Surrogate-model predictions

Pm-3m LaMg(110) with an I4/mcm Co2B(211) overlayer by ML-predicted r2SCAN+rVV10 => work of separation 3.3 J/m²
P6_3/mmc MgMoN2(0001) with a P6_3/mmc CuAlO2(11-20) overlayer by ML-predicted r2SCAN+rVV10 => work of separation 2 J/m²
Cmcm Hf3AlN(010) with a P6_3/mmc Nd(0001) overlayer by ML-predicted r2SCAN+rVV10 => work of separation 2.8 J/m²
Im-3m W(100) on Pa-3 PdAs2(100) by ML-predicted r2SCAN+rVV10 => work of separation 3.8 J/m²
Cc Cu2GeS3(010) with a Fd-3m LuIr2(110) overlayer by ML-predicted r2SCAN+rVV10 (remark: this method failed a lab check: work of separation) => work of separation 2.7 J/m²
P6_3/mmc Ta2GaC(0001) with a Pm-3m VIr3(100) overlayer by ML-predicted r2SCAN+rVV10 => work of separation 6.8 J/m²
Fm-3m Rb2Se(110) with a P4_12_12 MgAs4(100) overlayer by ML-predicted r2SCAN+rVV10 => work of separation 0.7 J/m²
P2_1/m PbTi3O7(100) with a Fd-3m YPt2(110) overlayer by ML-predicted r2SCAN+rVV10 (remark: this method failed a lab check: work of separation) => work of separation 1.8 J/m²
Fm-3m SrSe(100) with a P6_3/mmc Tm(0001) overlayer by ML-predicted r2SCAN+rVV10 (remark: this method failed a lab check: work of separation) => work of separation 1 J/m²
F-43m InSb(110) with a Fddd Ag2SO4(011) overlayer by ML-predicted r2SCAN+rVV10 => work of separation 0.7 J/m²
Pnma CaSnO3(010) with a R-3c Al2O3(11-23) overlayer by ML-predicted r2SCAN+rVV10 => work of separation 1.8 J/m²
P6_3/mmc Tb(10-10) with a Pm-3m PaIr3(100) overlayer by ML-predicted r2SCAN+rVV10 => work of separation 5 J/m²